Machine-learning estimates, not calculations

| crystal | functional | remark | ideal work of separation (W_sep) [J m⁻²] |
|---|---|---|---|
| Pb (001)–TaN-terminated Ta₂N (101̄1) interface | ML-r²SCAN+rVV10 | this method has passed no lab check, and failed one on pairs that react | 1.53 |